Estimated by a model fitted to DFT

* ZrSi(001) [Cmcm] on an YNi$_2$(100) [Fd-3m] substrate: ML-r2SCAN+rVV10 work of separation 3.1 J/m²
* In(110) [I4/mmm] on a Co$_2$MnGa(110) [Fm-3m] substrate: ML-r2SCAN+rVV10 work of separation 2.2 J/m²
* Pa-3 CuS2(100) on Fm-3m SrCl2(111): ML-r2SCAN+rVV10 (remark: this method failed a lab check: work of separation) work of separation 0.3 J/m²
* TiPtSn(110) [F-43m] on a HfSiO$_4$(100) [I4$_1$/amd] substrate: ML-r2SCAN+rVV10 work of separation 1.5 J/m²
* Au(111) on a Hf-terminated orthorhombic perovskite-structured SrHfO$_3$(010) substrate: ML-r2SCAN+rVV10 (remark: this method failed a lab check: a work of adhesion's change between two substrates) work of separation 1 J/m²
* Rh(100) [Fm-3m] on a LaTaO$_4$(001) [P2$_1$/c] substrate: ML-r2SCAN+rVV10 (remark: this method failed a lab check: work of separation) work of separation 1.1 J/m²
* Y$_3$Ge$_5$(001) [Fdd2] on a PrHg(110) [Pm-3m] substrate: ML-r2SCAN+rVV10 work of separation 1.8 J/m²
* Ta$_2$C(01-11) [P-3m1] on a CsAgO(110) [I4/m] substrate: ML-r2SCAN+rVV10 (remark: this method failed a lab check: work of separation) work of separation 1.1 J/m²
* Nb$_5$Se$_4$(110) [I4/m] on a MnPt(110) [P4/mmm] substrate: ML-r2SCAN+rVV10 work of separation 1.9 J/m²
* I4122 CdAs2(100) on Pnma BiCuS2(100): ML-r2SCAN+rVV10 work of separation 0.6 J/m²
* Ni$_2$Si(001) [Pnma] on a Bi$_{12}$GeO$_{20}$(110) [I23] substrate: ML-r2SCAN+rVV10 (remark: this method failed a lab check: work of separation) work of separation 1.2 J/m²
* Nb$_5$Te$_4$(110) [I4/m] on a ZnAs(001) [Pbca] substrate: ML-r2SCAN+rVV10 (remark: this method failed a lab check: work of separation) work of separation 0.6 J/m²
* AuSn(10-11) [P6$_3$/mmc] on a Pd$_3$Sn(110) [Pm-3m] substrate: ML-r2SCAN+rVV10 work of separation 2.6 J/m²
* Cu$_2$GeTe$_3$(101) [Imm2] on a WSi$_2$(101) [I4/mmm] substrate: ML-r2SCAN+rVV10 work of separation 1.6 J/m²
* YMg(100) [Pm-3m] on a TlBiS$_2$(01-12) [R-3m] substrate: ML-r2SCAN+rVV10 (remark: this method failed a lab check: work of separation) work of separation 3.1 J/m²
* HfW$_2$(111) [Fd-3m] on an Ag(111) [Fm-3m] substrate: ML-r2SCAN+rVV10 work of separation 3.2 J/m²
* Zr$_3$GeO$_8$(001) [I-42m] on a HfO$_2$(010) [Pbca] substrate: ML-r2SCAN+rVV10 work of separation 3.5 J/m²
* Fm-3m SnF3(100) on F-43m LiAlGe(110): ML-r2SCAN+rVV10 work of separation 1.4 J/m²
* VB$_2$(10-12) [P6/mmm] on a Bi$_2$Te$_2$S(0001) [R-3m] substrate: ML-r2SCAN+rVV10 (remark: this method failed a lab check: work of separation) work of separation 1.5 J/m²
* NiB(010) [Cmcm] on a Ti$_2$C(100) [Fd-3m] substrate: ML-r2SCAN+rVV10 work of separation 4.5 J/m²
* PbZrO$_3$(001) [Pbam] on an AgIn$_5$Se$_8$(001) [P-42m] substrate: ML-r2SCAN+rVV10 work of separation 0.7 J/m²
* Fm-3m Au(111) on Pm-3m Ti3InN(100): ML-r2SCAN+rVV10 work of separation 2.9 J/m²
* P4/nmm LaOCl(001) on Fm-3m CoO(100): ML-r2SCAN+rVV10 work of separation 0.5 J/m²
* Im-3m Na(110) on P4/nmm LaCuOSe(100): ML-r2SCAN+rVV10 (remark: this method failed a lab check: work of separation) work of separation 0.7 J/m²
* P63/mmc RhTe(10-10) on Pnma NiGe(001): ML-r2SCAN+rVV10 work of separation 1.6 J/m²
* Ti$_2$GaN(0001) [P6$_3$/mmc] on an YAlO$_3$(110) [Pnma] substrate: ML-r2SCAN+rVV10 (remark: this method failed a lab check: work of separation) work of separation 2.3 J/m²
* Au(100) [Fm-3m] on a Cu$_2$CdSnTe$_4$(001) [I-42m] substrate: ML-r2SCAN+rVV10 (remark: this method failed a lab check: work of separation) work of separation 1.1 J/m²
* Ti(0001) on Ni2Si(101) (Co2Si structure): ML-r2SCAN+rVV10 (remark: this method has passed no lab check, and failed one on pairs that react) work of separation 4.7 J/m²
* TbMg(100) [Pm-3m] on a HoS(100) [Fm-3m] substrate: ML-r2SCAN+rVV10 work of separation 1.9 J/m²
* Cr(110) on a MnP-structured NiSi(111) substrate: ML-r2SCAN+rVV10 (remark: this method has passed no lab check, and failed one on pairs that react) work of separation 4.2 J/m²
* PdCoO$_2$(01-15) [R-3m] on an InAs(110) [F-43m] substrate: ML-r2SCAN+rVV10 (remark: this method failed a lab check: work of separation) work of separation 1.7 J/m²
* GeTe(100) [Fm-3m] on a Na$_2$HgO$_2$(001) [I4/mmm] substrate: ML-r2SCAN+rVV10 work of separation 0.3 J/m²